| crystal | method | remark | result |
|---|---|---|---|
| ZnxCd1−xSe (x = 0.25)/InxAl1−xSb (x = 0.0625) interface, pseudomorphic on Zn0.25Cd0.75Se(001) | ML-HSE06 with spin–orbit coupling | this method failed a lab check | conduction band offset (In0.0625Al0.9375Sb relative to Zn0.25Cd0.75Se) 1.01 eV |
| AlAs1−xSbx (x = 0.8125)/AlxGa1−xSb (x = 0.4375) interface, pseudomorphic on In0.375Al0.625Sb(001) | ML-HSE06 with spin–orbit coupling | this method failed a lab check | conduction band offset (Al0.4375Ga0.5625Sb relative to AlAs0.1875Sb0.8125) -0.05 eV |
| In0.9375Al0.0625As0.6875P0.3125/Al0.3125Ga0.6875As on InP(110) | ML-HSE06 with spin–orbit coupling | this method failed a lab check | conduction band offset (Al0.3125Ga0.6875As relative to In0.9375Al0.0625As0.6875P0.3125) 0.19 eV |
| InxAl1−xAs (x = 0.5)/In0.8125Ga0.1875As0.6875P0.3125 interface, pseudomorphic on InP(001) | ML-HSE06 with spin–orbit coupling | this method failed a lab check | conduction band offset (In0.8125Ga0.1875As0.6875P0.3125 relative to In0.5Al0.5As) -0.51 eV |
| AlxGa1−xAs (x = 0.375)/HgxCd1−xS (x = 0.5625) interface, pseudomorphic on InP(001) | ML-HSE06 with spin–orbit coupling | this method failed a lab check | conduction band offset (Hg0.5625Cd0.4375S relative to Al0.375Ga0.625As) -1.06 eV |
| In0.0625Al0.9375As0.0625P0.9375/In0.5Ga0.5As0.1875P0.8125 interface, pseudomorphic on GaAs(001) | ML-HSE06 with spin–orbit coupling | this method failed a lab check | conduction band offset (In0.5Ga0.5As0.1875P0.8125 relative to In0.0625Al0.9375As0.0625P0.9375) 0.28 eV |
| InxAl1−xAs (x = 0.75)/AlAs interface, pseudomorphic on In0.875Al0.125As(110) | ML-HSE06 with spin–orbit coupling | this method failed a lab check | conduction band offset (AlAs relative to In0.75Al0.25As) 0.53 eV |
| GaAs1−xPx (x = 0.4375)/InxAl1−xP (x = 0.125) interface, pseudomorphic on GaAs(001) | ML-HSE06 with spin–orbit coupling | this method failed a lab check | conduction band offset (In0.125Al0.875P relative to GaAs0.5625P0.4375) -0.44 eV |